C₁₃H₁₀O₃ (space group P1̄, #2) was studied in ML-r2SCAN+rVV10, where its hole mass equals 7.5 m0.
Within ML-HSE06 with spin-orbit coupling where it matters, averaged at 300 K, over all directions, Ga₄AsN₃ (space group I4̄2m, #121) is found to have an average hole effective mass (HSE06) of 0.61 m0.
Within ML-r2SCAN+U, Mn₄RaBaF₁₂ (space group P4̄2₁c, #114) is found to have a hole mass of 23.0 m0.
NiCa₄O₆ (space group R3̄c, #167) was studied in ML-r2SCAN+U, where its hole mass equals 3.18 m0.
Within ML-r²SCAN, Sr8La3Sc4GaO20 (space group Pmm2) is found to have a hole mass of 1.97 m0.
Within ML-r2SCAN+rVV10, Al₂Ag₂Te₃Se (space group C2, #5) is found to have a hole mass of 0.61 m0.
Within ML-r²SCAN, Al₂Ba₆B₃As₂P₇ (space group Pm, #6) is found to have a hole mass of 0.70 m0.
Within ML-r2SCAN+U, Fe₂MnF₉ (space group C2/c, #15) is found to have a hole mass of 4.0 m0.
Within ML-r2SCAN+rVV10, NbFrCl₆ (space group F4̄3m, #216) is found to have a hole mass of 3.3 m0.
RbVO₂(SO₄)·3H₂O (space group P2₁, #4) was studied in ML-r²SCAN, where its hole mass equals 22.2 m0.
Mn₃Li₂Cl₈ (space group R3̄m, #166) was studied in ML-r2SCAN+U, where its hole mass equals 4.1 m0.
Nb₂NaKF₁₂ (space group R3̄, #148) was studied in ML-r2SCAN+rVV10, averaged at 300 K, where its avg. m_h* equals 28.8 m0.
Within an ML model of a calculation of effective masses (r2SCAN on HSE06's structure, without spin-orbit coupling), CaHfN₂ (space group P3₁21, #152) is found to have an avg. m_h* of 1.96 m0.
Within ML-r²SCAN, BaKSbF₆ (space group F4̄3m, #216) is found to have a hole mass of 5.5 m0.
C₁₂H₁₁N₃O₄ (space group P2₁, #4) was studied in ML-r2SCAN+rVV10, where its hole mass equals 8.9 m0.
Within ML-r²SCAN, GaIn₃O₆ (space group Cmc2₁, #36) is found to have a hole mass of 3.3 m0.